Machine-learning estimates, not calculations

{"compound": "Pmmn Cu3Ge(001) on R-3m RbTbS2(10-11)", "method": "surrogate r²SCAN+rVV10", "remark": "this method failed a lab check: work of separation", "work per unit area to separate the interface into two free surfaces [J/m2]": 0.63}
{"compound": "Ir(001)/TiAl-terminated Ti3AlC(001) stack", "method": "surrogate r²SCAN+rVV10", "remark": "this method has passed no lab check, and failed one on pairs that react", "reversible work per unit area to separate the interface into two free surfaces [J/m2]": 5.52}
{"compound": "Pbcn Mo2C(101) on P-3m1 ThCu2P2(10-11)", "method": "surrogate r²SCAN+rVV10", "remark": "this method failed a lab check: work of separation", "work per unit area to separate the interface into two free surfaces [J/m2]": 3.02}
{"compound": "Fd-3m YPt2(110) on Pnma Cr3C(011)", "method": "surrogate r²SCAN+rVV10", "work per unit area to separate the interface into two free surfaces [J/m2]": 4.11}
{"compound": "film of body-centered cubic Ta(111) on TiO2(101) (P42/mnm)", "method": "surrogate r²SCAN+rVV10", "remark": "this method failed a lab check: work of separation", "work per unit area to separate the interface into two free surfaces [J/m2]": 2.84}
{"compound": "Au(001)/NiSi(210) stack", "method": "surrogate r²SCAN+rVV10", "remark": "this method has passed no lab check, and failed one on pairs that react", "reversible work per unit area to separate the interface into two free surfaces [J/m2]": 2.69}
{"compound": "film of cubic V3Sn(100) on cubic MgS(100)", "method": "surrogate r²SCAN+rVV10", "remark": "this method failed a lab check: work of separation", "work per unit area to separate the interface into two free surfaces [J/m2]": 1.08}
{"compound": "film of cubic FeCo(110) on hexagonal La(0001)", "method": "surrogate r²SCAN+rVV10", "work per unit area to separate the interface into two free surfaces [J/m2]": 3.19}